Values estimated by a neural network for materials that may not exist.

At the ML model of the study of adsorption in HSE06+D4 (starting from r2SCAN's structures) level, the (112) surface of tetragonal Be1 S2 Zn1 in P-4m2 shows a HSE06+D4 adsorption energy of oxygen of 1.6 eV.
At the ML-HSE06 + SOC level, the junction between InAlAs (In fraction 0.3125) and GaAsSb (Sb fraction 0.3125), coherently strained to (001)-oriented GaAs (remark: this method failed a lab check) shows a band offset CBM(GaAs0.6875Sb0.3125) − CBM(In0.3125Al0.6875As) of -0.1 eV.
According to ML-r2SCAN+rVV10 with HSE06 band edges, tantalum nitride (10-10) (P-62m)/barium orthotitanate (010) (P21/c) (remark: this method failed a lab check) has a Schottky barrier to the conduction band of 1.9 eV.
According to ML-DFT (r2SCAN), 26.1La2O3·50.7SiO2·17.2Sc2O3·6Ta2O5 glass (remark: a learned potential made the glass) has a formation energy per atom (ΔEf) of -3.4 eV/atom.
At the ML-hybrid DFT (HSE06) level, a Sr self-interstitial (Sr_i) in monoclinic Au1 Ca7 O16 Sr8 in C2/m (remark: further charges may be stable) shows an ε(+/0) − Ev of 1.9 eV.
According to ML-DFT (r2SCAN), monoclinic Cs1 Er1 O7 P2 in P21/c (remark: without LO-TO splitting) has a highest optical phonon frequency at Γ of 1239 cm⁻¹.
At the ML-r2SCAN+rVV10 level, monoclinic C30H34 in Cm shows a bulk modulus of 11 GPa.
At the ML-r2SCAN, quasi-harmonic to first order level, Ti5Se4 in P213 shows a mean linear thermal expansion coefficient at 300 K from r2SCAN of 12 ppm/°C.